Estimates for ideal, clean interfaces

P63mc CdBr2(0001) grown on P4/nmm NdOBr(001) by estimated r2SCAN+rVV10 => ideal work of separation 0.2 J m⁻²
Fm-3m Ag(111) grown on Pm-3m ScPd3(100) by estimated r2SCAN+rVV10 => ideal work of separation 2.75 J m⁻²
Fm-3m Pd(100) on P-3m1 MgO2H2(0001) by estimated r2SCAN+rVV10 (remark: this method failed a lab check: work of separation) => ideal work of separation 0.6 J m⁻²
Fm-3m Pd(100) grown on P-6m2 NbN(10-10) by estimated r2SCAN+rVV10 => ideal work of separation 2.64 J m⁻²
Fm-3m NiSi2(110) grown on Pnma ZrPtGe(100) by estimated r2SCAN+rVV10 => ideal work of separation 3.42 J m⁻²
Fd-3m Ge(110) grown on Cmme Pb2OClF(010) by estimated r2SCAN+rVV10 => ideal work of separation 0.59 J m⁻²
Cmcm Pd3S(111) grown on P6/mmm VB2(10-11) by estimated r2SCAN+rVV10 => ideal work of separation 2.92 J m⁻²
P63/mmc Mg(10-10) grown on Fm-3m SrSe(100) by estimated r2SCAN+rVV10 (remark: this method failed a lab check: work of separation) => ideal work of separation 0.47 J m⁻²
Pm-3m LaMg(100) on Pnma Ir3Si4(100) by estimated r2SCAN+rVV10 => ideal work of separation 2.92 J m⁻²
Pm-3m HoTl(100) grown on P63/mmc Ti2AlN(0001) by estimated r2SCAN+rVV10 => ideal work of separation 3.3 J m⁻²
Fm-3m CaTe(100) grown on F-43m GaAs(100) by estimated r2SCAN+rVV10 => ideal work of separation 0.44 J m⁻²
Fdd2 Sr3P4(010) grown on Pnma GeSe(100) by estimated r2SCAN+rVV10 => ideal work of separation 0.61 J m⁻²
Fm-3m LaH2(111) grown on Pm-3m BaZrO3(100) by estimated r2SCAN+rVV10 (remark: this method failed a lab check: work of separation) => ideal work of separation 0.99 J m⁻²
Pm-3m SrTl(110) grown on Cmcm Hf3AlN(021) by estimated r2SCAN+rVV10 => ideal work of separation 1.99 J m⁻²
P63/mmc Ti(10-10) grown on P63/mmc Ru(0001) by estimated r2SCAN+rVV10 => ideal work of separation 5.5 J m⁻²
P6222 NbGe2(10-10) grown on P63/mmc GaSe(0001) by estimated r2SCAN+rVV10 (remark: this method failed a lab check: work of separation) => ideal work of separation 0.7 J m⁻²
K(110)/Ca-terminated CaTiO3(010) (orthorhombic perovskite type) stack by estimated r2SCAN+rVV10 (remark: this method failed a lab check: a work of adhesion's change between two substrates) => ideal work of separation 0.27 J m⁻²
P63mc Ru7B3(0001) on P6/mmm YGa2(0001) by estimated r2SCAN+rVV10 => ideal work of separation 3.86 J m⁻²
Fd-3m PrPt2(111) grown on Fm-3m CaF2(110) by estimated r2SCAN+rVV10 (remark: this method failed a lab check: work of separation) => ideal work of separation 0.99 J m⁻²
P-6m2 MoC(10-10) on P63/mmc Zr3Al3C5(0001) by estimated r2SCAN+rVV10 => ideal work of separation 3.81 J m⁻²
I4/mcm W2B(101) grown on Pnnm CrB4(101) by estimated r2SCAN+rVV10 => ideal work of separation 4.55 J m⁻²
Cmcm ZrGe2(010) grown on Pnnm PtGe2(010) by estimated r2SCAN+rVV10 => ideal work of separation 2.37 J m⁻²
Fd-3m YIr2(110) on I4/mcm Ir3Si(001) by estimated r2SCAN+rVV10 => ideal work of separation 4.78 J m⁻²
Mg(0001)/Ta2C(0001) (anti-CdI2 type) stack by estimated r2SCAN+rVV10 (remark: this method has passed no lab check, and failed one on pairs that react) => ideal work of separation 3.09 J m⁻²